| Formula | Space group | Functional | Remark | Top optical phonon [cm⁻¹] |
|---|---|---|---|---|
| CdGaSbTe | Pca21 | ML-r2SCAN+rVV10 | without LO-TO splitting | 211 |
| Ba6Mg7O50Pb8Te7 | P42nm, No. 102 | ML-r²SCAN | without LO-TO splitting | 758 |
| AlCaSbTe | Pmn21, No. 31 | ML-r2SCANh | without LO-TO splitting | 336 |
| Mo6O19Sr6Y | Pmma, No. 51 | ML-r²SCAN | without LO-TO splitting | 767 |